Surrogate-model predictions for known or invented materials (not calculations).

With ML-r2SCAN+rVV10, we obtain for monoclinic Gd6PtCl11 in C2/m a hole mass of 3.4 m_e.

With ML-r2SCAN meta-GGA, we obtain for trigonal Eu2H3Br in P-3m1 a hole mass of 1.44 m_e.

With ML-r2SCAN+rVV10, we obtain for orthorhombic Ca2BiCrO6 in Cmc21 a hole mass of 10.1 m_e.

With ML-r2SCAN+U, we obtain for monoclinic NaV(HPO4)2 in C2/c a hole mass of 8.2 m_e.

Calculations on monoclinic K3SmFeP4S13 in P21/c with ML-r2SCAN meta-GGA yield a hole mass of 17.2 m_e.

Calculations on Li2Fe2O3 in C2 with ML-r2SCAN+U yield a hole mass of 11.7 m_e.

Calculations on triclinic MgNi5B2S9O33 in P1 with ML-r2SCAN+U yield a hole mass of 18.3 m_e.

With ML-r2SCAN+U+rVV10, we obtain for CsLi4U2MnCuBr18 in P1 a hole mass of 9.4 m_e.

With ML-r2SCAN meta-GGA, we obtain for Li3ReH6 in Cmc21 a hole mass of 4.7 m_e.

With ML-r2SCAN+rVV10, we obtain for Sr3As4O12I2 in P-3 a hole mass of 1.65 m_e.

Calculations on RbAuS3 in C2/c with ML-r2SCAN+rVV10 yield a hole mass of 1.78 m_e.

Calculations on orthorhombic NiMn4O8 in P212121 with ML-r2SCAN+U yield a hole mass of 4.6 m_e.

Calculations on tetragonal BaBeAsF in P4/nmm with ML-r2SCAN meta-GGA yield a hole mass of 0.54 m_e.

With ML-r2SCAN+rVV10, we obtain for tetragonal Zn2PBr in I-42d a hole mass of 0.94 m_e.

With ML-r2SCAN+rVV10, we obtain for cubic CsNa20Tl3Br24 in P-43m a hole mass of 1.69 m_e.

With ML-r2SCAN+rVV10, we obtain for monoclinic Cr2ZrO8 in Cc a hole mass of 7.2 m_e.